Machine-learning estimates for materials that may not exist (not calculations)

At the ML-HSE06+SOC level, Hg0.0625Cd0.8125Mg0.125S0.125Se0.875/ZnTe on ZnTe(001) (remark: this method failed a lab check) shows an electron barrier from the first layer into the second of 1.34 eV.
At the ML-DFT-r2SCAN level, a neutral O vacancy in Fe3MoO6 in R3 (O-rich) shows a defect formation energy of 4.36 eV.
At the ML-r²SCAN+rVV10 with HSE06 band edges level, Pb(111) on a SnO2-terminated BaSnO3(001) substrate shows an electron barrier of -0.12 eV.
According to ML-DFT-r2SCAN, the (150) surface of Ca2Pd4Si3 in Cmce has a surface energy of 1.11 J/m2.
At the ML-r²SCAN+rVV10 level, Ag2SnCl4 in #139 shows a mean electron mass of 0.48 m_e.
At the ML-r²SCAN+rVV10 level, C15H9NO3 in #2 shows an energy of formation of -0.13 eV/atom.
According to ML-DFT-r2SCAN, a crystalline Mo3Ir/amorphous Al2O3 stack (remark: a learned potential made the glass) has a unrelaxed work of separation of 2.46 J/m².
According to ML-r²SCAN with HSE06's shift, melt-quenched amorphous tin germanium tungsten oxide (Ge/(Sn+Ge+W) = 0.12, W/(Sn+Ge+W) = 0.08) (remark: a learned potential made the glass; this method failed a lab check) has a predicted Tauc gap of 2.79 eV.
According to ML-r²SCAN with hybrid band edges, the amorphous In0.6Ga0.4O1.5/GaN heterojunction (remark: a learned potential made the glass; this method failed a lab check) has an electron barrier of -1.18 eV.
According to an ML model of a dielectric-dependent hybrid+SOC, the LaIn0.75Al0.25O3/PbTiO3 interface, strained to NdGaO3 (001) (remark: this method failed a lab check) has an electron barrier from the first layer into the second of -2.17 eV.
According to ML-r²SCAN+rVV10, C18H18N8Pd in #2 has a mean electron mass of 6.6 m_e.
According to ML-DFT-r2SCAN, VPd2Au in #123 has a shear modulus of 59 GPa.